At the ML-r²SCAN+rVV10 level, Ba3Au3P2 (111) [Cmcm, no. 63] shows a WF of 2.59 eV.
At the ML-r2SCAN level, Ta5W2N5 (001) [P4/nmm, no. 129] shows a WF of 2.72 eV.
According to ML-r²SCAN+rVV10, the (01-15) surface of BaSrNiGe [R3m] has a WF of 2.66 eV.
According to ML-r2SCAN, Lu5Ge2B (001) [I4/mcm, no. 140] has a WF of 3.73 eV.
At the ML-r2SCAN level, LaYMg3 (211) [Imma, no. 74] shows a WF of 3.30 eV.
At the ML-r2SCAN level, ScBa2Si2 (001) [I4/mmm, no. 139] shows a WF of 1.93 eV.
According to ML-r2SCAN, HfB3 (010) [C2/m, no. 12] has a WF of 4.31 eV.
According to ML-r²SCAN+rVV10, VNi2Te10P (210) [P-43m, no. 215] has a WF of 4.80 eV.
According to ML-r2SCAN, the (100) surface of SrLa2Rh2 [C2/m] has a WF of 2.46 eV.
According to ML-r2SCAN, RhThCu6Zn4 (11-22) [P6/mmm, no. 191] has a WF of 4.03 eV.
According to ML-r2SCAN, BNi2SbN (100) [Cmcm, no. 63] has a WF of 4.65 eV.
According to ML-r²SCAN+rVV10, K3Hg8In3 (112) [Immm, no. 71] has a WF of 3.30 eV.
At the ML-r2SCAN level, Ta2N3 (100) [Fddd, no. 70] shows a WF of 3.64 eV.
According to ML-r²SCAN+rVV10, Cs4Zr3Zn11 (012) [P21/m, no. 11] has a WF of 2.63 eV.
According to ML-r2SCAN, L12 Pd3Cu (100) has a WF of 4.98 eV.
At the ML-r²SCAN+rVV10 level, Fe5Ga2Ge (110) [I4/mmm, no. 139] shows a WF of 4.53 eV.